Au3Fe9Si2 (space group Immm)
functional: ML-r2SCAN
resistivity times mean free path: 14.8 ×10⁻¹⁶ Ω m²

GaSc₂ (space group P6̄2m)
functional: ML-r2SCAN
resistivity times mean free path: 23.7 ×10⁻¹⁶ Ω m²

Sc3Nb3Si2 (space group R32)
functional: ML-r2SCAN
resistivity times mean free path: 17.0 ×10⁻¹⁶ Ω m²

MgTh2Ga (space group P4mm)
functional: ML-r2SCAN
resistivity times mean free path: 16.7 ×10⁻¹⁶ Ω m²

Mg6PtBi2 (space group P-62m)
functional: ML-r2SCAN
resistivity times mean free path: 19.4 ×10⁻¹⁶ Ω m²

V₁₂NbSc₃ (space group P4/mmm)
functional: ML-r2SCAN
resistivity times mean free path: 19.9 ×10⁻¹⁶ Ω m²

GaMn₇N₂ (space group Pmm2)
functional: ML-r2SCAN
resistivity times mean free path: 23.6 ×10⁻¹⁶ Ω m²

AgFeSb₂ (space group P3̄m1)
functional: ML-r2SCAN
resistivity times mean free path: 18.0 ×10⁻¹⁶ Ω m²

Ga₆Al₂Ti₅Ta₅ (space group P4₂/mmc)
functional: ML-r2SCAN
resistivity times mean free path: 21.1 ×10⁻¹⁶ Ω m²

Au₇AgAl₄Mg₄Ba₄ (space group I4̄m2)
functional: ML-r2SCAN
resistivity times mean free path: 19.4 ×10⁻¹⁶ Ω m²

TiRhZn (space group P4/nmm)
functional: ML-r2SCAN
resistivity times mean free path: 18.5 ×10⁻¹⁶ Ω m²

In₄Co₂Zr₅ (space group Pbam)
functional: ML-r2SCAN
resistivity times mean free path: 40.2 ×10⁻¹⁶ Ω m²

In₃Ni₁₂Co (space group P4/mmm)
functional: ML-r2SCAN
resistivity times mean free path: 13.3 ×10⁻¹⁶ Ω m²

NbPdSe₄ (space group P6̄m2)
functional: ML-r2SCAN+rVV10
resistivity times mean free path: 36.4 ×10⁻¹⁶ Ω m²

Fe₁₀ZrSi₂ (space group Immm)
functional: ML-r2SCAN
resistivity times mean free path: 16.9 ×10⁻¹⁶ Ω m²

Ga₄Hf₄Ni₃ (space group Immm)
functional: ML-r2SCAN
resistivity times mean free path: 17.4 ×10⁻¹⁶ Ω m²

RhMoTaTi (space group F4̄3m)
functional: ML-r2SCAN
resistivity times mean free path: 22.5 ×10⁻¹⁶ Ω m²

Fe₃V₁₁Sb₂₂ (space group Immm)
functional: ML-r2SCAN
resistivity times mean free path: 65 ×10⁻¹⁶ Ω m²

Th₂CAs (space group Fd3̄m)
functional: ML-r2SCAN
resistivity times mean free path: 22.2 ×10⁻¹⁶ Ω m²

Ag₄GaPd₂Rh (space group R3̄m)
functional: ML-r2SCAN
resistivity times mean free path: 13.9 ×10⁻¹⁶ Ω m²

GaPd₂Mg₃ (space group P4/mmm)
functional: ML-r2SCAN
resistivity times mean free path: 11.1 ×10⁻¹⁶ Ω m²

Tc4Ni7Rh (space group P-1)
functional: ML-r2SCAN
resistivity times mean free path: 12.5 ×10⁻¹⁶ Ω m²

In₇Sb (space group Fm3̄m)
functional: ML-r2SCAN
resistivity times mean free path: 11.4 ×10⁻¹⁶ Ω m²

Hf4PdBi2 (space group I4/mcm)
functional: ML-r2SCAN
resistivity times mean free path: 24.2 ×10⁻¹⁶ Ω m²

La5In (space group P4/mmm)
functional: ML-r2SCAN
resistivity times mean free path: 20.6 ×10⁻¹⁶ Ω m²

AgRh₂Ca₄ (space group I4/mmm)
functional: ML-r2SCAN
resistivity times mean free path: 20.9 ×10⁻¹⁶ Ω m²

Yb8Zn2Mg (space group C2/m)
functional: ML-r2SCAN
resistivity times mean free path: 29.8 ×10⁻¹⁶ Ω m²

MoRh₃Nb₂ (space group Imma)
functional: ML-r2SCAN
resistivity times mean free path: 8.0 ×10⁻¹⁶ Ω m²

Ga₃V₄Nb₂N₃ (space group C2/c)
functional: ML-r2SCAN
resistivity times mean free path: 25.2 ×10⁻¹⁶ Ω m²

Ca3Ir4Si4 (space group P63/mmc)
functional: ML-r2SCAN
resistivity times mean free path: 25.3 ×10⁻¹⁶ Ω m²

Sn₄Sb₈As₁₁ (space group P1̄)
functional: ML-r2SCAN+rVV10
resistivity times mean free path: 30.9 ×10⁻¹⁶ Ω m²

CaLuIr4 (space group F-43m)
functional: ML-r2SCAN
resistivity times mean free path: 12.7 ×10⁻¹⁶ Ω m²